TlNaB2Br8 in #148
functional: ML-DFT-HSE06
predicted band gap Eg: 5.4 eV

indium aluminum phosphide (In6AlP7) in #146
functional: ML-DD-r²SCANH with spin-orbit coupling
predicted band gap Eg: 1.9 eV

SiSe3 in P21/m
functional: an ML model of an optimally tuned hybrid with spin-orbit coupling
predicted band gap Eg: 1.8 eV

ordered Cs0.2Rb0.8F in #12
functional: ML-DFT-HSE06
predicted band gap Eg: 7.5 eV

P4ON6 in #7
functional: ML-DFT-HSE06
predicted band gap Eg: 6.0 eV

C8H6YNO in #4
functional: ML-DFT-HSE06
predicted band gap Eg: 3.7 eV

Ni2MnTe6 in C2/m
functional: ML-DFT-HSE06
predicted band gap Eg: 0.0 eV

La2TeO5 in P21/c
functional: ML-DFT-HSE06
predicted band gap Eg: 4.1 eV

lithium scandium neptunium selenide (Li3Sc2NpSe6) in #12
functional: ML-DFT-HSE06
predicted band gap Eg: 1.5 eV

strontium gallium phosphide (Sr3Ga2P4) in #58
functional: ML-DFT-HSE06
predicted band gap Eg: 1.1 eV

YGeTe3 in P-31c
functional: ML-DD-r²SCANH with spin-orbit coupling
predicted band gap Eg: 1.4 eV

tellurium disulfide in #3
functional: ML-DFT-HSE06
predicted band gap Eg: 1.8 eV

Hf3ZrCa4Ge4O20 in #2
functional: ML-DD-r²SCANH with spin-orbit coupling
predicted band gap Eg: 7.2 eV

RuTa4S8 in P63/mmc
functional: ML-DFT-HSE06
predicted band gap Eg: 0.0 eV

beryllium mercury cadmium telluride (Be2HgCdTe4) in #121
functional: ML-DFT-HSE06
predicted band gap Eg: 1.9 eV

IrBeSbS2 in #29
functional: ML-DFT-HSE06
predicted band gap Eg: 2.2 eV

CaBaSiS4 in #11
functional: ML-DFT-HSE06
predicted band gap Eg: 3.8 eV

CsF in Pm-3m
functional: ML-DFT-HSE06
predicted band gap Eg: 7.9 eV

thallium niobium oxide (Tl2Nb4O11) in #174
functional: ML-DFT-HSE06
predicted band gap Eg: 3.1 eV

titanium thulium oxide (TiTm2O3) in #164
functional: ML-DFT-HSE06
remark: 4f levels left out
predicted band gap Eg: 0.0 eV

Ba2Sr2Al2AsSbO12 in Pmmm
functional: ML-DFT-HSE06
predicted band gap Eg: 2.7 eV

Sr5As2Te2 in #63
functional: ML-DFT-HSE06
predicted band gap Eg: 1.6 eV

Cd32Mg6Te5S33 in #2
functional: ML-DFT-HSE06
predicted band gap Eg: 1.9 eV

silver gold tantalum sulfide (Ag2AuTaS4) in #31
functional: ML-DFT-HSE06
predicted band gap Eg: 2.1 eV